Task: estimate the ML-r2SCAN+U result for monoclinic AgCuYF$_6$ [C2/c, no. 15] (remark: without LO-TO splitting).
Answer: highest zone-center phonon frequency 497 cm-1

Task: estimate the ML-r2SCAN+rVV10 result for monoclinic Sb$_3$AsS$_6$ [P2$_1$/m, no. 11] (remark: without LO-TO splitting).
Answer: highest zone-center phonon frequency 361 cm-1

Task: estimate the ML-r²SCAN result for orthorhombic NaLaHf$_2$O$_6$ [Pmn2$_1$, no. 31] (remark: without LO-TO splitting).
Answer: highest zone-center phonon frequency 793 cm-1

Q: What does ML-r²SCAN give for monoclinic Al(SO$_4$)Br [C2/c, no. 15] (remark: without LO-TO splitting)?
A: The highest zone-center phonon frequency is 1229 cm-1.

Q: What does ML-r²SCAN give for tetragonal Ni$_2$CoTeO$_6$ [P42$_1$2, no. 90] (remark: without LO-TO splitting)?
A: The highest zone-center phonon frequency is 699 cm-1.

Q: What does ML-r2SCAN+U give for monoclinic Cu$_3$GeO$_4$ [C2/m, no. 12] (remark: without LO-TO splitting)?
A: The highest zone-center phonon frequency is 700 cm-1.

Q: What does ML-r²SCAN give for Rb4VO4(OK) [Pnma] (remark: without LO-TO splitting)?
A: The highest zone-center phonon frequency is 858 cm-1.

Task: estimate the ML-r²SCAN result for rhombohedral CuAlSiO$_4$ [R3c, no. 161] (remark: without LO-TO splitting).
Answer: highest zone-center phonon frequency 1128 cm-1

Q: What does ML-r²SCAN give for orthorhombic GaRhO$_3$ [Pnma, no. 62] (remark: without LO-TO splitting)?
A: The highest zone-center phonon frequency is 699 cm-1.

Q: What does ML-r²SCAN give for tetragonal PtAg$_5$Au$_4$ [P4/mmm, no. 123] (remark: without LO-TO splitting)?
A: The highest zone-center phonon frequency is 179 cm-1.

Q: What does ML-r2SCAN+rVV10 give for CsKAg2Cl8 [C2/m] (remark: without LO-TO splitting)?
A: The highest zone-center phonon frequency is 360 cm-1.

Q: What does ML-r2SCAN+rVV10 give for tetragonal silver tungsten sulfide [I-42m, no. 121] (remark: without LO-TO splitting)?
A: The highest zone-center phonon frequency is 440 cm-1.

Task: estimate the ML-HSE result for Pt2IrO6 [C2/m] (remark: without LO-TO splitting).
Answer: highest zone-center phonon frequency 649 cm-1

Task: estimate the ML-r²SCAN result for triclinic Er$_{12}$Lu$_6$Hf$_2$PtO$_{36}$ [P-1, no. 2] (remark: without LO-TO splitting).
Answer: highest zone-center phonon frequency 753 cm-1

Q: What does ML-r²SCAN give for orthorhombic magnesium tungsten oxide [Cmmm, no. 65] (remark: without LO-TO splitting)?
A: The highest zone-center phonon frequency is 893 cm-1.

Task: estimate the ML-r²SCAN result for monoclinic Nd$_3$NiFeS$_7$ [Cm, no. 8] (remark: without LO-TO splitting).
Answer: highest zone-center phonon frequency 387 cm-1